Estimates, from a fitted model

# ML-estimated fundamental gap [eV]; ML-estimated volume per atom [Å³]; ML-estimated Debye temperature [K]; ML-estimated enthalpy of formation from the elements [eV/atom]
AgIn3S5 is 1.76 22.6 220 -0.65
Cu1.88Ag0.12CdSnTe4 is 0.73 29.5 190 -0.27
InEuO3 is 3.16 13.53 400 -2.72
CdBiTe2Cl is 0.98 30.4 150 -0.53
NaK3Si3Se8 is 2.79 28.6 170 -1.03
SrCa(PH)4·H2P (P-1) is 2.14 15.13 330 -0.45
GaZnPO is 2.30 16.23 410 -1.20
EuKH3 is 2.02 18.00 280 -0.53